## junction between NaSbO$_{3}$ and SrSn$_{0.5}$Ge$_{0.5}$O$_{3}$, strained to SrTiO$_{3}$ (001)
an ML model of a dielectric-dependent hybrid + SOC results
remark: this method failed a lab check
valence band offset of NaSbO$_{3}$ with respect to SrSn$_{0.5}$Ge$_{0.5}$O$_{3}$: -0.5 eV

## Ir$_{2}$P/ZnO(10$\bar{1}$0) metal-semiconductor junction
ML-r²SCAN with HSE06 band edges results
remark: this method failed a lab check
barrier height Φ$_{Bn}$: 0.0 eV

## Hg$_{2}$Mg$_{2}$S$_{3}$Se$_{3}$Sr$_{2}$ (Cc)
ML-r²SCAN results
κ$_{L}$ (avg., isotopically pure, 300 K, r2SCAN-BTE): 0.6 W m⁻¹ K⁻¹

## BIn$_{6}$Mo$_{2}$Sc (I4$_{1}$/amd)
ML-r²SCAN results
electrical resistivity at 300 K: 64 micro-ohm cm

## HfSr (P$\bar{6}$m2)
ML-r²SCAN results
ħω_p: 2.6 eV

## single-layer HfS$_{2}$/ZrC(100) interface
ML-r²SCAN+rVV10 with HSE06 band edges results
remark: this method failed a lab check
barrier height Φ$_{Bn}$: 0.2 eV

## crystalline Ta$_{3}$ScN$_{4}$ gate electrode on a-Al$_{2}$O$_{3}$, with 4.5 O/nm² at the interface
ML-r²SCAN results
remark: a learned potential made the glass; this method failed a lab check
EWF: 4.8 eV

## bilayer PtSe
ML-r²SCAN+rVV10 results
remark: this method failed a lab check
W$_{sep}$: 0.58 J m-2

## CdRaS$_{4}$Si (010) (Ama2)
ML-RPBE results
O adsorption energy (RPBE): 1.6 eV

## CuHgI$_{6}$TlZn (R$\bar{3}$)
ML-DD-r²SCANH with spin-orbit coupling results
predicted band gap E$_{g}$: 2.4 eV

## CrSi$_{3}$ (31$\bar{2}$) (C2/m)
ML-r²SCAN results
E$_{vac}$ − E$_{F}$: 4.6 eV

## Cs$_{2}$S$_{12}$Te$_{3}$Zr (R$\bar{3}$m)
ML-r²SCAN results
ΔH$_{f}$: -0.6 eV/atom

## crystalline V$_{3}$Al gate electrode on a-Al$_{2}$O$_{3}$
ML-r²SCAN results
remark: a learned potential made the glass
unrelaxed W$_{sep}$: 2.9 J m-2

## Ge–Si–Te glass (41 at.% Ge, 20 at.% Si and 39 at.% Te)
ML-r²SCAN with HSE06's shift results
remark: a learned potential made the glass; this method failed a lab check
predicted Tauc gap energy E$_{T}$: 0.6 eV

## Ba$_{3}$Lu$_{8}$O$_{16}$Sr (Pmn2$_{1}$)
ML-r²SCAN results
elastic shear modulus: 72 GPa

## NaO$_{6}$SbSr$_{3}$ (R$\bar{3}$c)
ML-r²SCAN results
remark: without LO-TO splitting
highest Γ-point phonon frequency: 636 cm⁻¹